We used a machine-learned model to estimate what the named method would give for every value below; these are not calculations or measurements. Some random noise has been added.

The predicted complex binding energy (neutral pair from neutral constituents, positive means attraction) for Ca on a lattice site paired with interstitial Fe in diamond cubic Si, using ML-HSE06, is 2.3 eV.
The value we adopt for the ML-HSE06 interstitial detachment energy (cost of moving the added interstitial far from the cluster, all species neutral) of the zinc interstitial added to the vacancy-centred SnV cluster in diamond-cubic Ge (Fd-3m) is about 3.8 eV.
Next is substitutional Na complexed with substitutional Pd (NaGe–PdGe) in germanium, where ML-HSE06 puts the binding energy (positive if they attract) (between neutral defects) at 1.8 eV.
The interfacial dopant segregation energy obtained with ML-r2SCAN for an extra chromium atom between lattice sites where Ni meets SiGe(110) (remark: an idealized interface) is -1.58 eV.
Note that the ML-HSE06 interstitial-to-cluster binding energy for the vanadium interstitial attached to a vacancy with one Be on neighbouring lattice sites in diamond-cubic germanium (remark: all defects neutral) is 3.2 eV.
Entry for nitrogen at a site normally held by Si in the interfacial region of Pt₂Ge/Si(100) (remark: an idealized interface): ML-r2SCAN minimum segregation energy (interface minus semiconductor interior, at the most favourable site) = -1.8 eV.
Within the ML-HSE06 approximation, the attachment energy (one extra neutral interstitial joining a neutral cluster, positive if bound) for the defect in diamond-cubic Ge (Fd-3m) made by adding one oxygen atom in an interstitial position to the N2V complex takes the value 2.4 eV.
Property: binding energy E_b for neutral defects (isolated defects minus complex); system: the Fe_N–B_i center in sinoite (Si2N2O); ML-HSE06 value: 5.52 eV.
For the Sn(100)/WSi₂(001) (molybdenum disilicide structure) interface with a sheet density of 7.8e14 oxygen atoms per cm² (remark: this method has passed no lab check, and failed one on pairs that react), the relaxed work of adhesion at the ML-r²SCAN+rVV10 level of theory is 1.58 J m-2.
For boron occupying one Si site at the interface that Si(110) forms with MoN (remark: an idealized interface), the segregation energy per dopant atom expected from ML-r2SCAN is -0.71 eV.
Here the relaxed work of separation (impurity left on the energetically preferred surface) for the Rh(001)/TiO₂(110) (rutile structure) junction incorporating 9.8e14 atoms/cm² of carbon (remark: not checked against measurements) is given by ML-r2SCAN as 0.93 J m-2.
When Ti at a substitutional site neighboring Be at a substitutional site in diamond cubic silicon is treated with ML-HSE06, the binding energy (positive if they attract) (between neutral defects) is 1.40 eV.
For Naᵢ-Pdᵢ in zinc-blende gallium arsenide (F4̄3m, no. 216), we find the ML-HSE06 pairing energy for neutral pair from neutral constituents (positive means attraction) to be about 1.12 eV.
For a system consisting of elemental silicon (Si) containing palladium at an interstitial site attached to a dopant-vacancy complex of composition Mg4V (remark: all defects neutral), the ML-HSE06 binding energy of the added interstitial is 2.80 eV.
